Estimated by a model fitted to DFT

| Crystal | Method | Remark | Ideal work of separation (W_sep) [J m-2] |
|---|---|---|---|
| P6/mmm LaGa2(0001) on I4/mmm VNi3(112) | surrogate r2SCAN+rVV10 | - | 3.74 |
| MgH₂(110) [P4₂/mnm] with a Cs(110) [Im3̄m] overlayer | surrogate r2SCAN+rVV10 | this method failed a lab check: work of separation | 0.51 |